Hg2Ge2AsP3 (C2), Se on As's site by ML-HSE06 (remark: further charges may be stable) → transition level above valence band (0/-1) 0.7 eV
Na2Li2TiS4 (#121) by ML-r2SCAN+rVV10 → mean electron effective mass 2.5 electron masses
VRu3N(210) surface (#221) by ML-r²SCAN → work function 4.5 eV
AlSb/InAlSb (In content 6.25%) interface on InP(001) by ML-HSE06 with spin–orbit coupling (remark: this method failed a lab check) → hole barrier from the first layer into the second -0.1 eV
Be3In4AlSi3BN12 (#7) by ML-r²SCAN → mean electron effective mass 0.3 electron masses
2L-SiP by ML-r2SCAN+rVV10 (remark: this method failed a lab check) → work of separation 0.25 J/m²
Pd8P2Te (#12) by ML-r²SCAN → estimated band gap 0.0 eV
amorphous S27Ge30Se43 by ML-r²SCAN (remark: a learned potential made the glass) → static dielectric constant 7.4
MgIrF6 (#12) by ML-r2SCAN+rVV10 → mean electron effective mass 24 electron masses
Ho4BiS2(010) surface (#63) by ML-PBEsol → surface energy 1.0 J/m²
HfTcNCl2F3 (#12), at 300 K by ML-r²SCAN → isotopically pure lattice thermal conductivity 4 W/(m K)
Pb2Y2S7 (#227) by ML-r2SCAN, quasi-harmonic to first order → mean linear thermal expansion at 300 K by r2SCAN 12 10⁻⁶/K
MgZn2Be2Te5 (#160) by ML-HSE06 → estimated band gap 2.5 eV
SrTiN2 (#59), Sr/Ti site exchange, charge: 0 by ML-r²SCAN → energy to exchange two nearby atoms 4.0 eV
amorphous Ta93W7 oxynitride with 12% N by ML-r2SCAN with HSE06's shift (remark: a learned potential made the glass; this method failed a lab check) → estimated Tauc gap 3.9 eV
Mg2CaLa2Ce3O12 (#38) by ML-HSE06 → estimated band gap 3.9 eV